Estimates, from a fitted model

ML-estimated E_g [electron volts]:
Hg2GaCs0.6Ag0.4S4 = 2.17
Al4PrKTe6S2 = 2.05
Bi2Se2.7S0.3 = 0.42
TlBi0.26Sb0.74Te2 = 0.16
PrNaP2Se6 = 2.01
Mo0.74W0.26O0.28Se1.72 = 1.46
MgGdPO = 2.27
SrLi2SiS4 = 4.34
CdAlYbO4 (No. 166) = 3.96
HfAgPO = 1.15
Zn0.95Mn0.05MoO4 = 3.43
F2 = 6.13
NiV2Nb3Tm3O18 = 2.56
Ag0.8In0.82Sn0.18Se2 = 1.30
Nb2BiK3Se11 = 1.36
In3LiAs2Se2 = 1.25